Formula & Space group & Case & Method & Remark & Result \\
\hline
Hg$_{0.3125}$Zn$_{0.6875}$S$_{0.1875}$Se$_{0.8125}$/AlP$_{0.4375}$As$_{0.5625}$, coherently strained to (001)-oriented GaAs & - & - & ML-HSE06 + SOC & this method failed a lab check & electron barrier from the first layer into the second 0.58 eV \\
a-NbO$_{1.52}$N$_{0.65}$ on monolayer MoTe$_2$ & - & - & ML-r2SCAN with hybrid band edges & a learned potential made the glass; this method failed a lab check & electron barrier -0.42 eV \\
AlSi$_8$C$_8$N & P3m1 & $\mathrm{N_{Al}}$ defect, in the growth environment that most promotes this defect & ML-r2SCAN+rVV10 with HSE06 band edges & further charges may be stable & formation energy with Fermi level in mid gap 7.58 eV \\
BaSrIr$_2$O$_6$ & Pnma & - & ML-PBE0 & - & electronic permittivity 8.9 \\
non-crystalline La$_2$O$_3$-SiO$_2$-Al$_2$O$_3$ (34.2 mol% La$_2$O$_3$ and 2.7 mol% Al$_2$O$_3$, balance SiO$_2$) & - & - & ML-HSE06 hybrid DFT & a learned potential made the glass & predicted gap with tail states 5.68 eV \\
ZnSO3 & P63mc & Mn on Zn's site, in the growth that favours it most & ML-r2SCAN with HSE06 band edges & further charges may be stable & formation energy with Fermi level in mid gap 0.09 eV \\
CdS0.125Te0.875/CdS on CdTe(001) & - & - & ML-HSE06 + SOC & this method failed a lab check & electron barrier from the first layer into the second -0.43 eV \\
Fe$_{12}$CBi$_2$ & P312 & (11-21) surface plane & ML-r2SCAN meta-GGA & - & work function 4.18 eV \\
ZnF2 & Pa-3 & (111) surface, from the bulk band edges & ML-HSE06 hybrid DFT & - & ionization energy 10.27 eV \\
V/GaN(10-10) Schottky contact & - & - & ML-r2SCAN with HSE06 band edges & this method failed a lab check & electron barrier 0.64 eV \\
non-crystalline Ge$_{13}$Te$_{87}$ & - & - & ML-r2SCAN+D3 & a learned potential made the glass & predicted gap without tail states 0.90 eV \\
In(CN2)F & Pnma & - & ML-r2SCAN meta-GGA & - & bulk modulus 72 GPa \\